Learned estimates of DFT results for real and hypothetical materials.

Fm-3m LaSb(100) on I-42d AgGaTe2(101) was studied in ML-r2SCAN+rVV10 with HSE06 band edges (remark: this method failed a lab check), where its n-type Schottky barrier height equals 0.47 eV.

Within ML-r2SCAN+rVV10 with HSE06 band edges, P-31c Ti3O(0001) on R-3m YOF(0001) (remark: this method failed a lab check) is found to have an n-type Schottky barrier height of 1.71 eV.

cubic TaN (100) on top of Ba4Ta2O9 (0001) was studied in ML-r2SCAN+rVV10 with HSE06 band edges (remark: this method failed a lab check), where its n-type Schottky barrier height equals 4.01 eV.

Within ML-r2SCAN+rVV10 with HSE06 band edges, hexagonal C (0001) on top of Ag3PS4 (110) (remark: this method failed a lab check) is found to have an n-type Schottky barrier height of 1.12 eV.

Within ML-r2SCAN+rVV10 with HSE06 band edges, TaN (10-10) [P-6m2] on top of LaYO3 (100) (remark: this method failed a lab check) is found to have an n-type Schottky barrier height of 3.31 eV.

Within ML-r2SCAN+rVV10 with HSE06 band edges, CoSi (110) on top of BeS (110) (remark: this method failed a lab check) is found to have an n-type Schottky barrier height of 1.71 eV.

Within ML-r2SCAN+rVV10 with HSE06 band edges, Ag (110) on top of cubic GaN (100) (remark: this method failed a lab check) is found to have an n-type Schottky barrier height of 1.16 eV.

Within ML-r2SCAN+rVV10 with HSE06 band edges, Fe3Al (110) on top of ScAgO2 (11-20) [P63/mmc] (remark: this method failed a lab check) is found to have an n-type Schottky barrier height of 1.15 eV.

Within ML-r2SCAN+rVV10 with HSE06 band edges, Ca (110) on top of trigonal La2O3 (0001) (remark: this method failed a lab check) is found to have an n-type Schottky barrier height of 0.83 eV.

Pm-3m MgAu(100) on R-3m GaGeTe(0001) was studied in ML-r2SCAN+rVV10 with HSE06 band edges (remark: this method failed a lab check), where its n-type Schottky barrier height equals 0.30 eV.

Within ML-r2SCAN+rVV10 with HSE06 band edges, Co2Si (100) on top of Bi2MgO6 (100) (remark: this method failed a lab check) is found to have an n-type Schottky barrier height of -1.02 eV.

Tc (0001) on top of FeF2 (110), lattice match 3 was studied in ML-r2SCAN+rVV10 with HSE06 band edges (remark: this method failed a lab check), where its n-type Schottky barrier height equals 2.33 eV.

TiAl (110) on top of Cu2GeSe3 (010) was studied in ML-r2SCAN+rVV10 with HSE06 band edges (remark: this method failed a lab check), where its n-type Schottky barrier height equals -0.09 eV.

Within ML-r2SCAN+rVV10 with HSE06 band edges, Hf (0001) on top of Sr3V2O8 (0001) (remark: this method failed a lab check) is found to have an n-type Schottky barrier height of 0.48 eV.

Ti (10-11) on top of SrGa4O7 (100) was studied in ML-r2SCAN+rVV10 with HSE06 band edges (remark: this method failed a lab check), where its n-type Schottky barrier height equals 0.21 eV.

Nb3Sn (111) on top of Cu2CdGeSe4 (001) was studied in ML-r2SCAN+rVV10 with HSE06 band edges (remark: this method failed a lab check), where its n-type Schottky barrier height equals 0.43 eV.